Surrogate-model predictions

We ran ML-predicted HSE on the (Pd$_{\mathrm{C}}$ + Mg$_{\mathrm{Si}}$) complex in 4H-carborundum and found that its binding energy ((Mg$_{\mathrm{Si}}$–Pd$_{\mathrm{C}}$)$^{2+}$ from Mg$_{\mathrm{Si}}^{0}$ + Pd$_{\mathrm{C}}^{2+}$, positive means attraction) is 3.12 eV.

We ran ML-HSE on the (Nb$_{\mathrm{B}}$ + C$_{\mathrm{As}}$) complex in cubic boron monoarsenide and found that its binding energy (neutral pair from neutral constituents, positive means attraction) is 2.34 eV.